Approximate values: calculated results with some random noise added.

With approximate r2SCAN meta-GGA, the lowest energy found relative to the nearest pair (charge +3, 4.87 Å apart) for a V_O-F_O pair in C-type yttrium(III) oxide is about -0.1 eV.
Approximate r2SCAN meta-GGA | a V_O-Sn_Hf pair in monoclinic hafnium dioxide | lowest energy found relative to the nearest pair (charge +2, 4.28 Å apart) | about 0.2 eV
Approximate r2SCAN meta-GGA puts the lowest energy found relative to the nearest pair (charge +1, 4.53 Å apart) for a Ti_Hf-F_O pair in zircon-type hafnium orthosilicate at about 0.37 eV.
Based on approximate HSE06 hybrid DFT, the metastable transition level above valence band (0/-1) for a V_O-F_O pair in sinoite (disilicon dinitride oxide) is estimated at 2.85 eV.
We consider substitutional In on Ge or Si sites at the Si/Si0.75Ge0.25(001) heterointerface (1.66×10¹⁴ per cm²) (remark: the alloy is an ordered stand-in), for which the approximate r2SCAN meta-GGA energy relative to the main interface site (in place of Si, in the interior of Si) is 0.18 eV.
For the shift of the electron barrier of In for Si in plane 3 (site 1, with 4 Si as neighbours) at a contact of amorphous Ti0.33Si0.67 on Si, sample 3, approximate r²SCAN (VASP, relaxed) yields 0.40 eV.
With exchange and correlation described by approximate r2SCAN meta-GGA, the metastable transition level above valence band (0/-1) for a N_O-F_O pair in zircon (ZrSiO4) is about 5.13 eV.
Approximate HSE06 hybrid DFT binding energy (positive if they attract) (C_As(-1) + H_i(+1) → C_As–H_i(0)) for a H_i-C_As pair in zinc-blende aluminium arsenide (F-43m, no. 216): 1.5 eV.
When the tin interstitial at site 2 (2 Ti and 6 Si neighbours) in an amorphous Ti0.33Si0.67 contact layer on silicon (sample 3) is treated with approximate r²SCAN (VASP, relaxed), the segregation energy from the bulk is 0.9 eV.
This section concerns monolayer phosphorene on In(001), whose unrelaxed work of separation in approximate r²SCAN+rVV10 is about 0.67 J/m².
Result for a Σ27(115) copper grain boundary with carbon occupying interstice 1 and carbon replacing the host atom at the spacious site in a cell enlarged by a factor of 2, approximate r2SCAN meta-GGA level, segregation energy per defect: about -0.85 eV.
According to approximate HSE06 hybrid DFT, the binding energy (positive if they attract) (between neutral defects) for a Sc_Si-O_C pair in 4H-carborundum equals 4.2 eV.
Question: For diffusion of the Zn_Ta-V_Ta complex in WC-type tantalum mononitride (P-6m2, no. 187), what is the migration barrier (within the (0 0 1) plane) in approximate r2SCAN meta-GGA? Answer: about 3.21 eV.
For iron diffusing interstitially in rock-salt magnesia (Fm-3m, no. 225, +2 charge state, unpaired electrons: 4), the migration barrier (in all three dimensions) at the approximate r2SCAN meta-GGA level of theory is 0.5 eV.
The value we adopt for the approximate r2SCAN meta-GGA metastable transition level above valence band (+2/+1) of an Al_Zn-Al_Zn pair in sphalerite zinc telluride is 1.5 eV.
In approximate r²SCAN (Ansatz, unrelaxed), the shift of the electron barrier associated with interstitial B in the amorphous film of an a-Ti0.50(Si,Ge)0.50/Si0.5Ge0.5 contact (site 3, 3 Ti, 4 Ge and 1 Si neighbors, sample 16) is about -0.06 eV.
Method: approximate HSE06 hybrid DFT; property: binding energy (positive if they attract) (Fermi level at the host's own trapped hole's level); structure: a Zr_Hf-Sc_Hf pair in monoclinic hafnium dioxide (P21/c, no. 14) (remark: the host may rearrange around Sc_Hf(+1)); value: 0.17 eV.
We report the approximate PBE0 binding energy (positive if they attract) (v_N(+1) + v_Si(0) → v_N–v_Si(+1)) for a V_Si-V_N pair in sinoite (disilicon dinitride oxide) (remark: v_N–v_Si can rearrange into a lower defect; v_N can rearrange into a lower defect; v_Si can rearrange into a lower defect) as about 2.7 eV.
